| compound | method | remark | material density [g/cm3] |
|---|---|---|---|
| non-crystalline Ti41Ta13Si46 (at.%) | ML-DFT-r2SCAN | a learned potential made the glass | 6.13 |
| non-crystalline Ti52Te20Se6S22 (at.%) | ML-r2SCAN+rVV10 | a learned potential made the glass | 4.88 |
| amorphous In18As11Te71 | ML-r2SCAN+rVV10 | a learned potential made the glass | 5.68 |
| non-crystalline Co11B21N68 (at.%) | ML-DFT-r2SCAN | a learned potential made the glass | 3.56 |
| non-crystalline Nb2O5–B2O3–SiO2–ZrO2 (31.2 mol% Nb2O5, 28.8 mol% B2O3, 30.4 mol% SiO2, 9.6 mol% ZrO2) | ML-r2SCAN+rVV10 | a learned potential made the glass | 3.23 |
| a-Fe37Co25B23P15 (at.%) | ML-DFT-r2SCAN | a learned potential made the glass | 7.06 |
| amorphous As19Sb20Ge5Te56 | ML-r2SCAN+rVV10 | a learned potential made the glass | 5.63 |
| amorphous Si87La9P4 oxynitride with 35% N | ML-r2SCAN+rVV10 | a learned potential made the glass | 3.03 |
| non-crystalline Ge3Se21S76 (at.%) | ML-r2SCAN+rVV10 | a learned potential made the glass | 2.54 |
| non-crystalline TiO2–Ta2O5–HfO2 (78.3 mol% TiO2, 8.7 mol% Ta2O5, 13 mol% HfO2) | ML-r2SCAN+rVV10 | a learned potential made the glass | 5.43 |
| non-crystalline HfO2–ZrO2–BaO (78 mol% HfO2, 15 mol% ZrO2, 7 mol% BaO) | ML-r2SCAN+rVV10 | a learned potential made the glass | 8.49 |
| non-crystalline Hf0.8Al0.17La0.03O1.29N0.41 | ML-r2SCAN+rVV10 | a learned potential made the glass | 8.84 |
| a-Ni51W49 (at.%) | ML-DFT-r2SCAN | a learned potential made the glass | 15.07 |
| non-crystalline In48Sb6Te21Se25 (at.%) | ML-r2SCAN+rVV10 | a learned potential made the glass | 5.94 |
| non-crystalline Ge20Sb36Te44 (at.%) | ML-r2SCAN+rVV10 | a learned potential made the glass | 5.80 |
| amorphous Sr78Au14Cu8 | ML-DFT-r2SCAN | a learned potential made the glass | 3.99 |
| amorphous Hf37Ti24Si23La16 oxide | ML-r2SCAN+rVV10 | a learned potential made the glass | 6.01 |
| non-crystalline SiO2–Ta2O5–WO3–ZnO (55.4 mol% SiO2, 20.5 mol% Ta2O5, 13.3 mol% WO3, 10.8 mol% ZnO) | ML-r2SCAN+rVV10 | a learned potential made the glass | 4.77 |
| amorphous Ta63La19Hf18 oxide | ML-r2SCAN+rVV10 | a learned potential made the glass | 7.78 |
| a-Ti82B18 (at.%) | ML-DFT-r2SCAN | a learned potential made the glass | 4.54 |
| non-crystalline Si7Te11S82 (at.%) | ML-r2SCAN+rVV10 | a learned potential made the glass | 2.49 |
| non-crystalline As18Se73S9 (at.%) | ML-r2SCAN+rVV10 | a learned potential made the glass | 4.10 |
| non-crystalline SiO2–B2O3–SrO (53.8 mol% SiO2, 17 mol% B2O3, 29.2 mol% SrO) | ML-r2SCAN+rVV10 | a learned potential made the glass | 2.89 |
| non-crystalline ZrO2–La2O3–SiO2 (83.2 mol% ZrO2, 8.1 mol% La2O3, 8.6 mol% SiO2) | ML-r2SCAN+rVV10 | a learned potential made the glass | 5.42 |